Cu6BC5N2 in No. 156, (0001) surface | ML-r2SCAN | γ_surf: 0.47 J/m2
Eu–ZnS(001) interface | ML-r2SCAN | interfacial energy: -4.58 J/m2
amorphous Si0.36Zr0.33Al0.31O1.845 | ML-r2SCAN (remark: a learned potential made the glass) | low-frequency dielectric constant: 9.9
Sc4C3 in No. 220, hafnium on the scandium site, in the growth that favours it most | ML-r²SCAN with HSE06 band edges (remark: further charges may be stable) | formation energy (E_F = E_g/2): 0.86 eV
Y2FeRu in I4/mmm | ML-r2SCAN | unscreened plasma frequency: 3.07 eV
Na3Ca3GaP4 in No. 186 | ML-HSE06 | electronic dielectric constant: 6.44
Ag2CoGaO4 in No. 12 | ML-r2SCAN | electronic dielectric permittivity ε_el (r2SCAN meta-GGA): 7.39
Zn17Al6TcO36 in No. 1, (001) surface | ML-r2SCAN | γ_surf: 0.98 J/m2
Ni3PdAl4 in No. 123, (100) surface | ML-r2SCAN | electron work function: 4.48 eV
orthorhombic lithium gallium disulfide | ML-HSE06 | electronic dielectric constant: 4.41
CrAuZn2 in No. 10, (31-1) surface | ML-r2SCAN | electron work function: 4.52 eV
Y4HfZr2GeN5 in No. 6 | ML-r2SCAN | estimated band gap E_g: 0.00 eV
Ta2ZnOs in No. 225, (110) surface | an ML model of the study of adsorption in HSE06 (starting from r²SCAN's structures) | S adsorption energy (HSE06): -3.06 eV
ZrCo4Ga3 in No. 166, (0001) surface | ML-r2SCAN | electron work function: 4.65 eV
amorphous Hf0.5Y0.5O1.5N0.17/GaN insulator-semiconductor interface | ML-r²SCAN with hybrid band edges (remark: a learned potential made the glass; this method failed a lab check) | conduction-band offset ΔE_c (insulator relative to the semiconductor): 1.53 eV
monolayer GeSe on As(0001) | ML-r²SCAN+rVV10 with HSE06 band edges (remark: this method failed a lab check) | n-type Schottky barrier height: 1.16 eV